Surrogate-model predictions

Calculations on a film of cubic V(110) on TaN(10-10) [P-62m] with ML-predicted r²SCAN+rVV10 yield a W_sep of 5.22 J/m².

With ML-predicted r²SCAN+rVV10, we obtain for a film of hexagonal YSi2(11-20) on orthorhombic YGe(010) a W_sep of 1.59 J/m².